Machine-learning estimates, not calculations

1. P6$_3$/mmc ScAl$_3$C$_3$(0001)/Fd$\bar{3}$m ZnGa$_2$O$_4$(111) stack: ML-predicted r2SCAN+rVV10 interfacial work of separation 4.24 J/m²
2. I4/mmm Pt2Si(101) on P6/mmm TaB2(10-12): ML-predicted r2SCAN+rVV10 interfacial work of separation 3.16 J/m²
3. C2/m Al$_2$O$_3$(100)/Pm$\bar{3}$m TlBr(110) stack: ML-predicted r2SCAN+rVV10 interfacial work of separation 0.51 J/m²
4. I4$_1$/amd Mo$_2$N(001)/Pm$\bar{3}$m CsPbBr$_3$(100) stack: ML-predicted r2SCAN+rVV10 (remark: this method failed a lab check: work of separation) interfacial work of separation 1.04 J/m²
5. Pm$\bar{3}$m TmTl(111)/P$\bar{3}$m1 ZrTe$_2$(0001) stack: ML-predicted r2SCAN+rVV10 interfacial work of separation 1.35 J/m²
6. Imma BaAg$_2$(011)/I$\bar{4}$2m NiSi$_3$P$_4$(101) stack: ML-predicted r2SCAN+rVV10 (remark: this method failed a lab check: work of separation) interfacial work of separation 1.56 J/m²
7. Pm$\bar{3}$m TaIr$_3$(111)/Fm$\bar{3}$m Co$_2$MnAl(110) stack: ML-predicted r2SCAN+rVV10 interfacial work of separation 4.89 J/m²
8. Pm$\bar{3}$m AuZn(100)/P6$_3$/mmc Mo$_2$GaC(0001) stack: ML-predicted r2SCAN+rVV10 interfacial work of separation 3.87 J/m²
9. R$\bar{3}$c Zr$_3$O(11$\bar{2}$3)/I$\bar{4}$2m Cu$_2$CdSiTe$_4$(001) stack: ML-predicted r2SCAN+rVV10 (remark: this method failed a lab check: work of separation) interfacial work of separation 2.24 J/m²
10. Fm$\bar{3}$m CaF$_2$(111)/Cmcm BaPdS$_2$(110) stack: ML-predicted r2SCAN+rVV10 interfacial work of separation 0.37 J/m²
11. I4/mmm TaNi$_2$(001)/P2$_1$/m Pt$_6$Si$_5$(001) stack: ML-predicted r2SCAN+rVV10 interfacial work of separation 4.28 J/m²
12. P4/mbm Mo$_3$B$_2$(110)/Fm$\bar{3}$m CoSi$_2$(111) stack: ML-predicted r2SCAN+rVV10 interfacial work of separation 4.38 J/m²
13. Pnma NiGe(001)/P6/mmm ZrB$_2$(0001) stack: ML-predicted r2SCAN+rVV10 interfacial work of separation 3.85 J/m²
14. Ce(111) on BaWO4(101) (scheelite structure): ML-predicted r2SCAN+rVV10 (remark: this method failed a lab check: a work of adhesion's change between two substrates) interfacial work of separation 0.84 J/m²
15. P6$_3$/mmc K$_3$P(10$\bar{1}$0)/F$\bar{4}$3m VFeSb(110) stack: ML-predicted r2SCAN+rVV10 interfacial work of separation 1.02 J/m²
16. P2$_1$3 RuGe(100)/I$\bar{4}$2m Zr$_3$GeO$_8$(001) stack: ML-predicted r2SCAN+rVV10 interfacial work of separation 1.74 J/m²